Estimated by a model fitted to DFT

According to surrogate r²SCAN+rVV10, the aluminum phosphide (100)/arsenic telluride (001) interface has a work of separation of 1.1 J/m2.
According to surrogate r²SCAN+rVV10, the TiGa3(101)/rhodium(111) interface has a work of separation of 4.37 J/m2.
At the surrogate r²SCAN+rVV10 level, the LiPb(11-20)/pentamolybdenum trisilicide (101) interface shows a work of separation of 1.8 J/m2.
According to surrogate r²SCAN+rVV10, the LaNi2(110)/Ni2In3(01-11) interface has a work of separation of 2.29 J/m2.
At the surrogate r²SCAN+rVV10 level, the YPd3(111)/calcium(111) interface shows a work of separation of 2.21 J/m2.
According to surrogate r²SCAN+rVV10, the ZrMo2(111)/holmium(0001) interface has a work of separation of 3.72 J/m2.
At the surrogate r²SCAN+rVV10 level, the boron subarsenide (10-11)/indium niobate (110) interface shows a work of separation of 2.29 J/m2.
At the surrogate r²SCAN+rVV10 level, the scandium(0001)/tantalum nitride (10−10) (tungsten carbide structure) interface (remark: this method has passed no lab check, and failed one on pairs that react) shows a work of separation of 3.92 J/m2.